## CaF4InSn2 in R-3m
ML-DFT (r2SCAN) results
plasma frequency: 4.06 eV

## InAsO4 (indium arsenate) in Pmn21, #31
ML-r2SCAN+U results
CBM effective mass: 0.30 mₑ

## Pd(001) on ZrSiO4(101) (zircon structure)
ML-r2SCAN+rVV10 results
remark: this method failed a lab check
reversible work per unit area to separate the interface into two free surfaces: 1.46 J/m2

## SrMoO4(101)/MnS(100) heterojunction
ML-r2SCAN+rVV10 with HSE06 band edges results
valence band offset ΔEv (positive if lower in MnS): -3.42 eV

## melt-quenched amorphous Ge23.3Zr5.1Ti3Bi2.4O66.3
ML-r2SCAN with HSE06's shift results
remark: a learned potential made the glass; this method failed a lab check
predicted Tauc gap: 4.77 eV

## InP1−xSbx (x = 0.4375)/Al0.6875Ga0.3125As0.5Sb0.5 (substrate: GaSb(110))
ML-HSE06 with spin–orbit coupling results
remark: this method failed a lab check
conduction band offset ΔEc (positive if lower in InP0.5625Sb0.4375): 0.52 eV

## Zr3MoN5 in Pnma, #62, (021) surface
ML-DFT (r2SCAN) results
specific surface energy: 1.71 J/m2

## KSmGeSe4 in P21
ML-r2SCAN+rVV10 results
remark: 4f levels left out
predicted bandgap: 1.98 eV

## La0.5Bi0.5Al0.25Sc0.75O3/BaTiO3 (substrate: SrTiO3(001))
an ML model of a dielectric-dependent hybrid with spin–orbit coupling results
remark: this method failed a lab check
conduction band offset ΔEc (positive if lower in La0.5Bi0.5Al0.25Sc0.75O3): -1.25 eV

## RbNaTi2O5 in P1, #1, evaluated at temperature T = 300 K
ML-DFT (r2SCAN) results
kL (no isotope scattering): 2.13 W/(m·K)

## Zn2Sc2O5 in Pnma
ML-hybrid DFT (HSE06) results
clamped-ion dielectric permittivity ε(∞): 3.78

## Ca3Cu2O4Br2 in I4/mmm, #139
ML-r2SCAN+U results
remark: without LO-TO splitting
highest Γ-point phonon frequency: 614 cm⁻¹

## GaAs1−xPx (x = 0.375)/In0.3125Al0.0625Ga0.625As0.8125P0.1875 (substrate: In0.375Al0.625As(001))
ML-HSE06 with spin–orbit coupling results
remark: this method failed a lab check
valence band offset ΔEv (positive if lower in In0.3125Al0.0625Ga0.625As0.8125P0.1875): 0.10 eV

## Ir (iridium) in Fm-3m, #225, isolated Bi impurity
ML-DFT (r2SCAN) results
heat of solution with respect to the pure elemental solute: 2.98 eV

## Ti3CrC in P21/m, #11
ML-r2SCAN, quasi-harmonic to first order results
r²SCAN orientation-averaged coefficient of linear thermal expansion at 300 K: 7.1 ×10⁻⁶ K⁻¹

## Fr2KLuCl6 in Fm-3m
ML-r2SCAN+rVV10 results
CBM effective mass: 0.42 mₑ

## La4Sb3 on Ge(110)
ML-r2SCAN with HSE06 band edges results
remark: this method failed a lab check
Schottky barrier Φn: 0.54 eV

## GaRe3O12 in R3c, #161, (11-20) surface
ML-DFT (r2SCAN) results
specific surface energy: 0.29 J/m2

## Fe3Ge deposited on Ge(110)
ML-DFT (r2SCAN) results
interfacial energy: 2.06 J/m2

## crystalline HfNbN2/amorphous ZrO2 stack
ML-DFT (r2SCAN) results
remark: a learned potential made the glass
unrelaxed Wad: 1.81 J/m2

## TiRe on AlGaAs2(001)
ML-DFT (r2SCAN) results
interfacial energy: 0.52 J/m2

## BaAl2Se4 in Cc, Nd on Ba's site, in the growth that favours it most
ML-r2SCAN+rVV10 with HSE06 band edges results
remark: further charges may be stable
E_form (EF at midgap): 0.69 eV

## LaFe2Ga in Pmma, #51, (013) surface
ML-DFT (r2SCAN) results
E_vac − EF: 3.37 eV

## melt-quenched amorphous Hf25.5La5.6Al3.8O65.1
ML-r2SCAN+rVV10 results
remark: a learned potential made the glass
Young's modulus E: 133 GPa